Learned estimates of DFT results for known or invented materials:

Compound	Symmetry	Theory	Predicted band gap [eV]
Cu3V4TaSe12	P63/mcm	ML-HSE06	0.0